Surrogate-model predictions

monoclinic HfO₂ (P2₁/c), interstitial vanadium adjacent to a substitutional F impurity at the O site; estimated HSE; complex binding energy for F_O⁰ + vanadiumᵢ²⁻ ⇌ (F_O-vanadiumᵢ)²⁻ (positive = bound) 0.96 eV
ZnO, vacancy–Ag defect pair (VO–AgZn); ML-predicted HSE; complex binding energy for Ag_Zn⁻ + Va_O²⁺ ⇌ (Ag_Zn-Va_O)⁺ (positive = bound) 1.71 eV
alpha-quartz SiO₂, K–vacancy defect pair (Kᵢ–Va_Si); ML-HSE; complex binding energy for Va_Si³⁻ + Kᵢ⁺ ⇌ (Va_Si-Kᵢ)²⁻ (positive = bound) 5.12 eV
wurtzite AlN (P63mc), Ga on Al's site next to In on Al's site; estimated HSE; complex binding energy for Fermi level at the conduction band minimum (positive = bound) -0.01 eV